compound & functional & remark & Schottky barrier height for electrons [eV] \\
\hline
Pm-3m YbHg(110) on Ibam SiSe2(010) & ML-r2SCAN+rVV10 with HSE06 band edges & this method failed a lab check & 0.47 \\
PrBr$_{3}$ (10$\bar{1}$0) contacted by hexagonal La (0001) & ML-r2SCAN+rVV10 with HSE06 band edges & this method failed a lab check; 4f levels left out & 0.55 \\
CaGeN$_{2}$ (100) contacted by Re (0001) & ML-r2SCAN+rVV10 with HSE06 band edges & this method failed a lab check & 2.07 \\
BaCu$_{4}$S$_{3}$ (010) contacted by SrPd$_{2}$ (111) & ML-r2SCAN+rVV10 with HSE06 band edges & this method failed a lab check & -0.07 \\
P-62m TaN(10-10) on I-42m Cu2ZnGeS4(001) & ML-r2SCAN+rVV10 with HSE06 band edges & this method failed a lab check & 0.67 \\
B$_{4}$C (010) contacted by CoPt (101) & ML-r2SCAN+rVV10 with HSE06 band edges & this method failed a lab check & 2.53 \\
In$_{2}$O$_{3}$ (110) contacted by Be (0001) & ML-r2SCAN+rVV10 with HSE06 band edges & this method failed a lab check & -0.45 \\
P-6m2 MoP(10-10) on I4/mmm Ba2ZrS4(001) & ML-r2SCAN+rVV10 with HSE06 band edges & this method failed a lab check & -0.49 \\
AgAlTe$_{2}$ (101) contacted by Ni$_{3}$Ge (111) & ML-r2SCAN+rVV10 with HSE06 band edges & this method failed a lab check & 1.07 \\
CaO (100) contacted by PtSi (011) & ML-r2SCAN+rVV10 with HSE06 band edges & this method failed a lab check & 1.78 \\
BaSe$_{3}$ (001) contacted by Ti$_{2}$AlC (0001) & ML-r2SCAN+rVV10 with HSE06 band edges & this method failed a lab check & 0.56 \\
P63/mmc AuSn(10-10) on F-43m BP(111)B & ML-r2SCAN+rVV10 with HSE06 band edges & this method failed a lab check & 1.35 \\
Fm-3m HfB12(110) on Aea2 Si2CN4(100) & ML-r2SCAN+rVV10 with HSE06 band edges & this method failed a lab check & 3.03 \\
CdP$_{2}$ (110) contacted by Mo$_{2}$C (010) & ML-r2SCAN+rVV10 with HSE06 band edges & this method failed a lab check & 1.05 \\
RuP$_{2}$ (001) contacted by Pt$_{2}$B (0001) & ML-r2SCAN+rVV10 with HSE06 band edges & this method failed a lab check & 0.59 \\
P-3m1 Sc2C(01-11) on P2/c MgWO4(010) & ML-r2SCAN+rVV10 with HSE06 band edges & this method failed a lab check & 0.31 \\
ZnSnF$_{6}$ (01$\bar{1}$2) contacted by Pd$_{20}$Te$_{7}$ (01$\bar{1}$2) & ML-r2SCAN+rVV10 with HSE06 band edges & this method failed a lab check & 0.35 \\
Al$_{2}$TiO$_{5}$ (011) contacted by CuAl$_{2}$ (110) & ML-r2SCAN+rVV10 with HSE06 band edges & this method failed a lab check & 0.50 \\
InSb (100) contacted by Ag (100) & ML-r2SCAN+rVV10 with HSE06 band edges & this method failed a lab check & -0.05 \\
BaB$_{2}$Se$_{6}$ (001) contacted by CaAg (010) & ML-r2SCAN+rVV10 with HSE06 band edges & this method failed a lab check & 0.82 \\
CdCl$_{2}$ (0001) contacted by TaN (10$\bar{1}$1) (P$\bar{6}$2m) & ML-r2SCAN+rVV10 with HSE06 band edges & this method failed a lab check & 0.23 \\
BaAgP (10$\bar{1}$0) contacted by Au (111) & ML-r2SCAN+rVV10 with HSE06 band edges & this method failed a lab check & 0.79 \\
GdInO$_{3}$ (10$\bar{1}$0) contacted by MnPt (110) & ML-r2SCAN+rVV10 with HSE06 band edges & this method failed a lab check; 4f levels left out & 0.62 \\
CaWO$_{4}$ (001) contacted by Ni$_{3}$Sn$_{4}$ (001) & ML-r2SCAN+rVV10 with HSE06 band edges & this method failed a lab check & 0.95 \\